Neither calculated nor measured, every value below is a machine-learned model's estimate of what the named method would find. Some random noise has been added.

In the case of substitutional C on the Si site at the interface that Si(111) forms with Pd (remark: an idealized interface), the interfacial segregation energy (energy at the preferred interface site, taking the semiconductor interior as zero) from estimated r2SCAN is -0.8 eV.
Based on estimated r2SCAN, the relaxed separation work (lower of the values for leaving the impurity on the film or on the substrate) for the Cr(110)/NaF(001) interface with 9.6e14 B atoms per square centimetre (remark: not checked against measurements) is estimated at about 0.4 J/m^2.
Method: estimated r2SCAN; property: bulk-to-interface transfer energy (dopant energy at the best interface site minus that in the semiconductor); structure: S on the Si sublattice placed at the ScGa3-on-Si(110) interface (remark: an idealized interface); value: -2.4 eV.
System: As on Ge's site next to interstitial Cr in diamond-cubic Ge (Fd-3m); functional: estimated HSE06; binding energy (neutral defects, energy released on pairing): 0.4 eV.
With the estimated HSE06 functional, the overall cluster binding energy (all species neutral, positive when more stable than the fully separated parts) for a vacancy with one Sb and three Mg on neighbouring lattice sites in diamond-cubic Ge (No. 227) works out to 4.8 eV.
Result for the Ba(110)/TiC(110) junction incorporating 1 ML of F (remark: this method has passed no lab check, and failed one on pairs that react), estimated r²SCAN+rVV10 level, relaxed interfacial work of separation: 2.15 J/m^2.
If estimated HSE06 is used for a defect pair of a substitutional phosphorus impurity at the boron site and interstitial scandium (P_B–Scᵢ) in hexagonal boron nitride, the resulting pairing energy for neutral pair from neutral constituents (positive means attraction) is 2.5 eV.
The estimated r2SCAN result for the dopant segregation energy of an extra vanadium atom between lattice sites at an interface site in the Ni2B (relaxed from COD 1511265)/Si(111) stack (remark: an idealized interface) is -1.5 eV.
[estimated r2SCAN] The relaxed interfacial work of separation for MoB2(10-14) covered first with B at 0.40 monolayer coverage and then with In(101) (remark: not checked against measurements) is 1.1 J/m^2.
